Machine-learning estimates, not calculations

1. HfO2 (space group P21/c), Al_int, q = +1, monoclinic: ML-HSE06 hopping barrier for long-range diffusion 2.71 eV